NH4B3H8 (space group Cmcm), B migration by the vacancy mechanism, charge: 3, path: the easiest
functional: ML-r²SCAN on a learned potential's paths
migration barrier E$_m$: 0.88 eV

K$_2$RuONI$_5$ (space group #62), vacancy-mediated K self-diffusion, ion charge: 1, path: the easiest
functional: ML-r²SCAN+rVV10 on a learned potential's paths
migration barrier E$_m$: 0.59 eV

Sb$_2$Te$_3$ (diantimony tritelluride) (space group #166), vacancy-mediated Te self-diffusion, ion charge: -2, path: the easiest
functional: ML-HSE06 on a learned potential's paths
migration barrier E$_m$: 0.80 eV

Cr$_6$Ni$_4$GeIr$_2$O$_{18}$ (space group #69), vacancy-mediated O self-diffusion, path: the easiest
functional: ML-r²SCAN on a learned potential's paths
migration barrier E$_m$: 1.53 eV

CaZrO4 (space group I41/a), Ca migration by the interstitial mechanism, charge: 2, path: the easiest
functional: ML-r²SCAN on a learned potential's paths
migration barrier E$_m$: 0.61 eV

KTl$_2$NbS$_4$ (space group #31), K hopping between interstitial positions, ion charge: 2, path: the easiest
functional: ML-r²SCAN+rVV10 on a learned potential's paths
migration barrier E$_m$: 0.20 eV

MgSnP$_2$ (space group #122), vacancy-mediated Mg self-diffusion, ion charge: 2, path: the easiest
functional: ML-HSE06 on a learned potential's paths
migration barrier E$_m$: 1.01 eV

ordered Mg$_{0.125}$Zn$_{0.875}$Te (space group #216), Te hopping between interstitial positions, path: the easiest
functional: ML-r²SCAN+rVV10 on a learned potential's paths
migration barrier E$_m$: 0.15 eV

PtCOI2 (space group C2/c), I migration by the vacancy mechanism, charge: 2, path: the easiest
functional: ML-HSE06 on a learned potential's paths
migration barrier E$_m$: 0.76 eV

Ba$_5$Sn$_2$As$_6$ (space group #7), Ba hopping between interstitial positions, ion charge: 2, path: the easiest
functional: ML-r²SCAN+rVV10 on a learned potential's paths
migration barrier E$_m$: 0.69 eV

ThHf$_7$O$_{16}$ (space group #225), vacancy-mediated Hf self-diffusion, ion charge: 3, path: the easiest
functional: ML-HSE06 on a learned potential's paths
migration barrier E$_m$: 3.18 eV

Sc$_{11}$Te$_5$ (space group #221), vacancy-mediated Sc self-diffusion, path: the easiest
functional: ML-r²SCAN on a learned potential's paths
migration barrier E$_m$: 0.89 eV

MgInSi (space group #164), vacancy-mediated Si self-diffusion, path: the easiest
functional: ML-r²SCAN on a learned potential's paths
migration barrier E$_m$: 0.81 eV

K$_3$NaZnP$_{14}$ (space group #1), vacancy-mediated K self-diffusion, ion charge: 3, path: the easiest
functional: ML-r²SCAN+rVV10 on a learned potential's paths
migration barrier E$_m$: 0.56 eV

NbO$_2$I (space group #40), vacancy-mediated Nb self-diffusion, ion charge: 2, path: the easiest
functional: ML-r²SCAN on a learned potential's paths
migration barrier E$_m$: 2.03 eV

Zr$_3$Se$_2$ (space group #39), Se hopping between interstitial positions, ion charge: -2, path: the easiest
functional: ML-r²SCAN+rVV10 on a learned potential's paths
migration barrier E$_m$: 1.79 eV